Surrogate-model predictions

- HfO2 (P21/c), Pd migration by the interstitial mechanism, monoclinic, charge 0: ML-DFT (r2SCAN) migration barrier 2.34 eV
- monoclinic ZrO2 (P21/c), C on Zr's site next to interstitial vanadium (V, which isn't a vacancy): surrogate hybrid DFT (HSE06) (remark: shallow levels aren't counted) transition level above valence band (+4/+3) 0.06 eV
- Si (silicon), Ag<sub>Si</sub>-C<sub>i</sub> associate: ML-predicted hybrid DFT (HSE06) binding energy (positive if they attract) (Ag_Si(0) + C_i(+1) → Ag_Si–C_i(+1)) 1.38 eV